Machine-learning estimates, not calculations

Q: What does estimated HSE06 hybrid DFT give for the Cr$_\text{i}$–Si$_\text{In}$ complex in c-In$_{2}$O$_{3}$?
A: The E$_{b}$ for (Si$_\text{In}$-Cr$_\text{i}$)$^{•••}$ formed from Si$_\text{In}^{•}$ + Cr$_\text{i}^{••}$ (isolated defects minus complex) is 0.23 eV.

Task: estimate the ML-HSE06 hybrid DFT result for the V$_\text{N}$–In$_\text{Al}$ complex in wurtzite AlN in P6$_{3}$mc.
Answer: E$_{b}$ for (In$_\text{Al}$-V$_\text{N}$)$^{•}$ formed from In$_\text{Al}^{×}$ + V$_\text{N}^{•}$ (isolated defects minus complex) 0.83 eV

Q: What does ML-HSE06 hybrid DFT give for the V$_\text{O}$–As$_\text{O}$ complex in α-quartz SiO$_{2}$?
A: The E$_{b}$ for (As$_\text{O}$-V$_\text{O}$)$^{×}$ formed from As$_\text{O}^{×}$ + V$_\text{O}^{×}$ (isolated defects minus complex) is 1.46 eV.

Q: What does ML-predicted HSE06 hybrid DFT give for the Ni$_\text{i}$–Li$_\text{Ga}$ complex in cubic GaAs?
A: The E$_{b}$ for (Li$_\text{Ga}$-Ni$_\text{i}$)′′ formed from Li$_\text{Ga}$′′ + Ni$_\text{i}^{×}$ (isolated defects minus complex) is 0.44 eV.

Task: estimate the surrogate HSE06 hybrid DFT result for the Cr$_\text{i}$–Al$_\text{Hf}$ complex in polar orthorhombic HfO$_{2}$ in Pca2$_{1}$.
Answer: E$_{b}$ for (Al$_\text{Hf}$-Cr$_\text{i}$)′′′′ formed from Al$_\text{Hf}$′ + Cr$_\text{i}$′′′ (isolated defects minus complex) 0.03 eV

Task: estimate the ML-HSE06 hybrid DFT result for the Li$_\text{i}$–N$_\text{O}$ complex in B1 MgO.
Answer: E$_{b}$ for E$_{F}$ = E$_{v}$ + E$_{g}$/2 (isolated defects minus complex) 0.75 eV

Task: estimate the ML-HSE06 hybrid DFT result for the Mn$_\text{i}$–Sb$_\text{Ge}$ complex in diamond-cubic Ge.
Answer: E$_{b}$ for E$_{F}$ = E$_{v}$ + E$_{g}$/2 (isolated defects minus complex) -0.12 eV

Task: estimate the ML-predicted HSE06 hybrid DFT result for a vacancy of N next to interstitial F in wurtzite GaN in P63mc.
Answer: E$_{b}$ for (V$_\text{N}$-F$_\text{i}$)$^{••}$ formed from V$_\text{N}^{•}$ + F$_\text{i}^{•}$ (isolated defects minus complex) 2.65 eV

Q: What does estimated HSE06 hybrid DFT give for the Fe$_\text{Ga}$–B$_\text{Ga}$ complex in monoclinic Ga$_{2}$O$_{3}$?
A: The E$_{b}$ for (B$_\text{Ga}$-Fe$_\text{Ga}$)$^{•}$ formed from B$_\text{Ga}^{×}$ + Fe$_\text{Ga}^{•}$ (isolated defects minus complex) is 0.24 eV.

Q: What does ML-HSE06 hybrid DFT give for the Cl$_\text{i}$–N$_\text{O}$ complex in alpha-Al$_{2}$O$_{3}$ in R$\bar{3}$c?
A: The E$_{b}$ for (N$_\text{O}$-Cl$_\text{i}$)$^{••}$ formed from N$_\text{O}^{•}$ + Cl$_\text{i}^{•}$ (isolated defects minus complex) is 1.28 eV.

Task: estimate the estimated HSE06 hybrid DFT result for the Ta$_\text{In}$–Sn$_\text{In}$ complex in InGaZnO$_{4}$ in P2/m (ordered mixed crystal).
Answer: E$_{b}$ for neutral defects (isolated defects minus complex) -0.55 eV

Q: What does estimated HSE06 hybrid DFT give for the Mn$_\text{i}$–Si$_\text{N}$ complex in beta-Si$_{3}$N$_{4}$?
A: The E$_{b}$ for (Si$_\text{N}$-Mn$_\text{i}$)′ formed from Si$_\text{N}$′ + Mn$_\text{i}^{×}$ (isolated defects minus complex) is 0.93 eV.